A fitted model's guesses for materials that may not exist (not simulated directly):

- melt-quenched amorphous Si0.49Y0.42Al0.09O1.449N0.198: an ML model of a learned potential mass density ρm 3.76 g cm⁻³
- Si₀.₇₃Mg₀.₁₇La₀.₁O₁.₇₈ glass: an ML model of a learned potential mass density ρm 2.77 g cm⁻³
- melt-quenched amorphous (La2O3)0.66(Al2O3)0.34: an ML model of a learned potential mass density ρm 5.25 g cm⁻³
- melt-quenched amorphous Si0.51Y0.38Al0.11O0.933N0.548: an ML model of a learned potential mass density ρm 3.85 g cm⁻³
- melt-quenched amorphous Ge18Si16As22Te38Se6 (at.%): an ML model of a learned potential mass density ρm 4.66 g cm⁻³
- melt-quenched amorphous (SiO2)0.98(Y2O3)0.02: an ML model of a learned potential mass density ρm 2.28 g cm⁻³
- melt-quenched amorphous (Al2O3)0.449(SiO2)0.529(Ta2O5)0.022: an ML model of a learned potential mass density ρm 2.80 g cm⁻³
- melt-quenched amorphous Ge21Si17Se41S21 (at.%): an ML model of a learned potential mass density ρm 3.34 g cm⁻³
- amorphous Si70Ga30 oxynitride with 27% N: an ML model of a learned potential mass density ρm 2.97 g cm⁻³
- melt-quenched amorphous (Al2O3)0.357(Y2O3)0.23(SiO2)0.413: an ML model of a learned potential mass density ρm 3.48 g cm⁻³
- Ti₀.₆Si₀.₄OxNy glass (N/(N+O) = 0.05): an ML model of a learned potential mass density ρm 3.29 g cm⁻³
- amorphous Sb33Te32Se35: an ML model of a learned potential mass density ρm 5.58 g cm⁻³